Estimated by a model fitted to DFT

Crystal, Theory, Remark, Result
P6/mmm YCu5(10-10) on Fm-3m ThN(100), ML-r2SCAN+rVV10, -, work of separation (WoS) 2.3 J/m2
tetragonal MoO2(100) on top of TiSi2(010) (Fddd), ML-r2SCAN+rVV10, -, work of separation (WoS) 2.5 J/m2
rhombohedral MoB2(01-12) on top of cubic HfRu(100), ML-r2SCAN+rVV10, -, work of separation (WoS) 4.3 J/m2
tetragonal MnGa(001) on top of CsCl-type TbMg(100), ML-r2SCAN+rVV10, -, work of separation (WoS) 3 J/m2
film of Hf(0001) on rutile-type ZnF2(110), ML-r2SCAN+rVV10, this method failed a lab check: a work of adhesion's change between two substrates, interfacial cleavage energy 1.9 J/m2
face-centered cubic Pd(100) on top of orthorhombic P2O5(100), ML-r2SCAN+rVV10, this method failed a lab check: work of separation, work of separation (WoS) 0.4 J/m2
rhombohedral Bi2GeTe4(0001) on top of cubic NaF(100), ML-r2SCAN+rVV10, -, work of separation (WoS) 0.2 J/m2
cubic YMg(100) on top of cubic GaP(110), ML-r2SCAN+rVV10, this method failed a lab check: work of separation, work of separation (WoS) 2.4 J/m2
hexagonal PtSn(10-11) on top of cubic TiRu(100), ML-r2SCAN+rVV10, -, work of separation (WoS) 4.2 J/m2
film of Ir(111) on wurtzite-type BeO(10−10), ML-r2SCAN+rVV10, this method failed a lab check: a work of adhesion's change between two substrates, interfacial cleavage energy 0.8 J/m2
body-centered cubic Ra(110) on top of tetragonal BaWO4(112), ML-r2SCAN+rVV10, this method failed a lab check: work of separation, work of separation (WoS) 0.6 J/m2
cubic NaF(100) on top of tetragonal Cu2CdSiTe4(001), ML-r2SCAN+rVV10, -, work of separation (WoS) 0.3 J/m2
P63/mmc Re(0001) on R-3m HgIn(10-14), ML-r2SCAN+rVV10, -, work of separation (WoS) 2.3 J/m2
tetragonal TiGa3(001) on top of cubic FeNi3(100), ML-r2SCAN+rVV10, -, work of separation (WoS) 4.7 J/m2
cubic Tl2PtCl6(110) on top of cubic Li2AgSb(100), ML-r2SCAN+rVV10, -, work of separation (WoS) 1.1 J/m2
B2 TbZn(100) on top of orthorhombic CoAsS(010), ML-r2SCAN+rVV10, this method failed a lab check: work of separation, work of separation (WoS) 3 J/m2